| Crystal | Space group | Theory | μ_0M_s [T] |
|---|---|---|---|
| Eu2ICl3 | P63mc | ML-r²SCAN+rVV10 | 1.049 |